Compound & Functional & Remark & VBM of the first layer relative to the second layer [eV] \\
\hline
β-Al$_{0.75}$In$_{0.25}$GaO$_3$/β-Al$_{1.25}$In$_{0.5}$Ga$_{0.25}$O$_3$ on β-Al$_{1.5}$Ga$_{0.5}$O$_3$(010) & an ML model of a dielectric-dependent hybrid with spin–orbit coupling & this method failed a lab check & 0.15 \\